Calculated results with some random noise added

Within approximate HSE06, O at a C site in 4H-SiC is found to have a thermodynamic +1/0 level above the valence band of 2.59 eV.
A complex of a C atom occupying a B site and a V_N vacancy in c-BN was studied in approximate HSE06 (remark: C_B–v_N can rearrange into a lower defect; at or just beyond a band edge in HSE06), where its +3/+2 charge-state transition energy above the VBM equals -0.04 eV.
N on Si's site next to Zn on Si's site in silicon was studied in approximate HSE06 (remark: at or just beyond a band edge in HSE06), where its transition level above valence band (+1/0) equals -0.87 eV.
A vacancy on the oxygen site in orthorhombic Si2N2O was studied in approximate HSE06, where its ε(+2/0) above the valence band maximum equals 2.06 eV.
A single Y atom replacing Hf with Y at a site normally held by Hf as its nearest neighbour in Hf0.5Zr0.5O2 in hafnia's polar orthorhombic form, with Hf and Zr in alternate (001) planes was studied in approximate HSE06, where its thermodynamic 0/-2 level above the valence band equals 0.84 eV.
Within approximate HSE06, F on O's site next to Mg on Al's site in rhombohedral LaAlO3 is found to have a +2/+1 ionization level above the VBM of -0.06 eV.
Within approximate HSE06, a Mg_Ga substitution beside carbon on the nitrogen site in wurtzite GaN is found to have a transition level above valence band (-1/-2) of 2.09 eV.
The Al_Zr-Ca_Zr pair in m-ZrO2 was studied in approximate HSE06 (remark: the host may rearrange around Al_Zr–Ca_Zr(-1)), where its ε(-1/-3) above the valence band maximum equals 1.3 eV.
The C_Al-Cl_O pair in α-Al2O3 [R-3c] was studied in approximate HSE06 (remark: C_Al–Cl_O can rearrange into a lower defect), where its +1/0 ionization level above the VBM equals 4.93 eV.
Within approximate HSE06, Ti on the Hf site next to a vacancy on the O site in hafnon, HfSiO4 is found to have a transition level for 0/-1 relative to the VBM of 4.47 eV.
Within approximate HSE06, silicon on the lanthanum site next to strontium on the lanthanum site in hexagonal La2O3 is found to have a location of ε(0/-2) above the valence band edge of 4.92 eV.
The nearest-neighbour configuration of substitutional Hf on the Ge site and Si occupying one Ge site in quartz-type GeO2 was studied in approximate HSE06, where its +1/0 level relative to the VBM equals 0.13 eV.